Estimated by a model fitted to DFT

When the nearest-neighbour configuration of N on the O sublattice and N occupying one O site in ferroelectric orthorhombic HfO2 is calculated with ML-predicted HSE06 (remark: shallow levels aren't counted), the transition level above valence band (+3/+2) is 1.72 eV.
We ran ML-predicted HSE06 on Be on Si's site next to interstitial N in 4H-SiC and found that its equilibrium binding energy at the valence band's top is 3.29 eV.
We ran ML-predicted DFT-HSE06 on Si on Al's site next to interstitial vanadium (V, which isn't a vacancy) in alpha-Al2O3 (R-3c) and found that its binding energy (positive if they attract) (Si_Al(-2) + vanadium_i(-1) → Si_Al–vanadium_i(-3)) is 2.26 eV.